These calculated values have been blurred a little, so none is exact

We ran approximate hybrid DFT (HSE06) on Bi<sub>Si</sub>–S<sub>Si</sub> in diamond cubic elemental silicon and found that its binding energy (positive if they attract) (Bi_Si(+1) + S_Si(0) → Bi_Si–S_Si(+1)) is 1.73 eV.
We ran approximate hybrid DFT (HSE06) on Ba<sub>Hf</sub>–S<sub>O</sub> in monoclinic hafnium dioxide (remark: Ba_Hf–S_O(+4) may not be converged; the host may rearrange around Ba_Hf(0)) and found that its binding energy (positive if they attract) (Ba_Hf(0) + S_O(+4) → Ba_Hf–S_O(+4)) is 4.15 eV.